Machine-learning estimates, not calculations

We ran ML-predicted r2SCAN+rVV10 on P-3m1 Ag2F (10-10)/P4_2/mnm GeO2 (100) (remark: this method failed a lab check: work of separation) and found that its W_sep is 0.7 J/m².

When La(111) on PdSi(111) (MnP structure) is calculated with ML-predicted r2SCAN+rVV10 (remark: this method has passed no lab check, and failed one on pairs that react), the W_sep is 3 J/m².

When Im-3m Mo (110)/P6_3/mcm Hf5Si3 (0001) is calculated with ML-predicted r2SCAN+rVV10, the W_sep is 4.5 J/m².

We ran ML-predicted r2SCAN+rVV10 on Cmc2_1 Zn2PN3 (100)/Pnma SrCaSi (001) and found that its W_sep is 1.5 J/m².

We ran ML-predicted r2SCAN+rVV10 on P-42_1c Pd4Se (110)/I4_1/amd Sn (100) and found that its W_sep is 3 J/m².

When Pm-3m SrMg(110) on Ama2 Sr2SnS4(010) is calculated with ML-predicted r2SCAN+rVV10 (remark: this method failed a lab check: work of separation), the W_sep is 1.7 J/m².

We ran ML-predicted r2SCAN+rVV10 on Fm-3m DyH2 (110)/Pnma Cr3C (010) and found that its W_sep is 2.9 J/m².

We ran ML-predicted r2SCAN+rVV10 on P6_3/mmc Zr (10-11)/P6_3/mmc MoTe2 (0001) (remark: this method failed a lab check: work of separation) and found that its W_sep is 1.8 J/m².